* BaAlSbS4 (P21/m): ML-r2SCAN+rVV10 electron effective mass m* 0.89 mₑ
* Pb2H3At (P-3m1, #164): ML-r2SCAN electron effective mass m* 0.257 mₑ
* Ag3ZnFr2H8F3 (P-4m2, #115): ML-r2SCAN electron effective mass m* 0.50 mₑ
* MoTiMnO6 (P42nm, #102): ML-r2SCAN+U electron effective mass m* 1.96 mₑ
* K2HVO4·2H2O (P21/c, #14): ML-r2SCAN electron effective mass m* 17.7 mₑ
* Li2KPS4 (I-42m, #121): ML-r2SCAN, without spin-orbit coupling, over all directions electron effective mass m* 0.61 mₑ
* (C8H14N2)Br2 (P-1): ML-r2SCAN electron effective mass m* 3.6 mₑ
* Y2At2BrCl3 (P3m1, #156): ML-r2SCAN+rVV10 electron effective mass m* 1.47 mₑ
* C20H18CuSe (P21, #4): ML-r2SCAN+rVV10 electron effective mass m* 9.4 mₑ
* Cr2TiO8 (Pmn21, #31): ML-HSE06 with spin-orbit coupling where it matters, over all directions electron effective mass m* 1.44 mₑ
* C14H16HgN10O8 (P-1, #2): ML-r2SCAN+rVV10 electron effective mass m* 8.6 mₑ
* AuHgLiRb2I10 (P-1, #2): ML-r2SCAN+rVV10 electron effective mass m* 0.86 mₑ
* RbTiO5As (Pna21, #33): ML-r2SCAN electron effective mass m* 5.8 mₑ
* H25C7S6N11O7 (Cc): ML-r2SCAN+rVV10 electron effective mass m* 9.3 mₑ
* Tc2SrLi2N6 (C2/m, #12): ML-r2SCAN electron effective mass m* 1.60 mₑ
* Cu7La3Na3N4O22 (P-1, #2): ML-r2SCAN+U electron effective mass m* 4.6 mₑ
* Sn2CuRbCsF9 (Cmmm, #65): ML-r2SCAN+U+rVV10 electron effective mass m* 0.97 mₑ
* ZrF4 (I41/amd, #141): ML-r2SCAN electron effective mass m* 2.74 mₑ
* CrBaF5 (C2/c, #15): ML-r2SCAN+U electron effective mass m* 2.68 mₑ
* Ga2HgO4 (C2/m, #12): ML-r2SCAN electron effective mass m* 0.32 mₑ
* V2RbO5 (Cmc21, #36): ML-r2SCAN+U electron effective mass m* 7.5 mₑ
* PtRbAgF6 (P312, #149): ML-r2SCAN electron effective mass m* 8.4 mₑ
* Cd3O2 (Cc, #9): ML-r2SCAN electron effective mass m* 0.42 mₑ
* Rb2WBr2Cl4 (I4/mmm): ML-r2SCAN+U+rVV10 electron effective mass m* 3.4 mₑ
* MgRb2P2S6 (Pnnm, #58): ML-r2SCAN+rVV10 electron effective mass m* 0.94 mₑ
* Ra4NaLiNi4F18 (P2/m): ML-r2SCAN+U electron effective mass m* 20.1 mₑ
* Na3EuGe3O9 (Ama2, #40): ML-r2SCAN electron effective mass m* 28 mₑ
* AsH19C19IO4 (P21, #4): ML-r2SCAN+rVV10 electron effective mass m* 9.4 mₑ
* C8H20N10Ni (P21/c, #14): ML-r2SCAN+rVV10 electron effective mass m* 7.8 mₑ
* Cd2TlKCl4 (I222, #23): ML-r2SCAN+rVV10 electron effective mass m* 0.74 mₑ
* BaCaHgSb2 (Cmc21): ML-r2SCAN+rVV10 electron effective mass m* 0.219 mₑ
* Zn3CdTe4 (P-4m2, #115): ML-r2SCAN+rVV10 electron effective mass m* 0.121 mₑ